Estimated by a model fitted to DFT

Formula; Symmetry; Case; Functional; Remark; Result
α-Al2O3; -; S_O–F_i center; ML-estimated hybrid DFT (HSE06); -; Eb (energy released on pairing) for (S_O-F_i)′ formed from S_O^× + F_i′ 0.43 eV
α-quartz O2Si; P3221, No. 154; Cu_i–Si_i center; estimated hybrid DFT (HSE06); -; Eb (energy released on pairing) for neutral pair from neutral constituents 2.97 eV
HfZrO4; Pc; Ge on Zr's site next to Mn on Zr's site, an ordered alloy; estimated hybrid DFT (HSE06); shallow levels aren't counted; transition level ε(1+/0) measured from the VBM 1.15 eV
wurtzite GaN; -; Si_N–Li_i center; ML-estimated hybrid DFT (HSE06); -; Eb (energy released on pairing) for (Si_N-Li_i)^• formed from Si_N^× + Li_i^• 0.33 eV
zircon-type HfO4Si; I41/amd, No. 141; interstitial vanadium diffusion, +5 charge state; ML-DFT (r2SCAN); -; migration barrier 1.11 eV
3C-CSi; F-43m, No. 216; vacancy-mediated Lu diffusion on the Si sublattice, -1 charge state; surrogate DFT (r2SCAN); -; migration barrier 4.34 eV
tetragonal O3SrTi; I4/mcm, No. 140; interstitial Ta diffusion, +2 charge state; estimated DFT (r2SCAN); -; migration barrier 2.42 eV
2H-Se2W; -; Sn_W–Ni_i center; estimated hybrid DFT (HSE06); shallow levels aren't counted; acceptor ionization energy (0/1−) 0.37 eV
zinc-blende GaP; -; Li_Ga–N_P center; ML-hybrid DFT (HSE06); -; Eb (energy released on pairing) for neutral pair from neutral constituents 0.68 eV
monoclinic HfO2; -; Ti_Hf–W_Hf center; ML-estimated hybrid DFT (HSE06); -; Eb (energy released on pairing) for (Ti_Hf-W_Hf)′ formed from Ti_Hf′ + W_Hf^× 0.04 eV
C; Fd-3m, No. 227; Ge_C–V_C center; ML-predicted hybrid DFT (HSE06); shallow levels aren't counted; transition level ε(1+/0) measured from the VBM 0.3 eV
monoclinic O2Zr; -; Re_Zr–W_Zr center; ML-estimated hybrid DFT (HSE06); -; Eb (energy released on pairing) for EF at midgap -0.25 eV
zinc-blende SiGe; F-43m; F on Si's site next to Ru on Si's site, an ordered alloy; ML-estimated hybrid DFT (HSE06); shallow levels aren't counted; transition level ε(1+/0) measured from the VBM 0.61 eV
tetragonal OSn; P4/nmm, No. 129; interstitial Co diffusion, +1 charge state; ML-predicted hybrid DFT (HSE06); -; migration barrier 0.71 eV
La2O3; P-3m1; Ga migration by the interstitial mechanism, hexagonal, charge -1; ML-DFT (r2SCAN); -; migration barrier 1.07 eV
zircon (O4SiZr); -; Ba_Zr–Sb_Si center; ML-hybrid DFT (HSE06); -; Eb (energy released on pairing) for EF at the VBM -0.18 eV
wurtzite AlN; P63mc, No. 186; La_Al–Ti_Al center; ML-estimated hybrid DFT (HSE06); -; Eb (energy released on pairing) for (La_Al-Ti_Al)′ formed from La_Al^× + Ti_Al′ 0.28 eV
GaInO4Zn; P2/m, No. 10; Cd_In–Li_In center, ordered alloy; ML-predicted hybrid DFT (HSE06); -; Eb (energy released on pairing) for (Cd_In-Li_In)′′ formed from Cd_In′ + Li_In′ -0.09 eV
molybdenite (MoS2); P63/mmc, No. 194; La_Mo–Mg_Mo center; ML-hybrid DFT (HSE06); -; Eb (energy released on pairing) for EF at the CBM -0.56 eV
rutile O2Ti; P42/mnm, No. 136; interstitial Bi diffusion, +3 charge state; ML-predicted DFT (r2SCAN); -; migration barrier 1.62 eV
zinc-blende AlAs; F-43m, No. 216; interstitial Be diffusion, +2 charge state; estimated DFT (r2SCAN); -; migration barrier 0.47 eV
sphalerite TeZn; -; complex of Te-site N and a vanadium interstitial; ML-hybrid DFT (HSE06); -; Eb (energy released on pairing) for neutral pair from neutral constituents 2.76 eV
C-type O3Sc2; -; Mo_Sc–Cr_i center; surrogate hybrid DFT (HSE06); shallow levels aren't counted; transition level ε(2+/1+) measured from the VBM 3.62 eV
zinc-blende AsGa; -; S_As–Cr_i center; ML-hybrid DFT (HSE06); -; Eb (energy released on pairing) for (S_As-Cr_i)^• formed from S_As^• + Cr_i^× 0.23 eV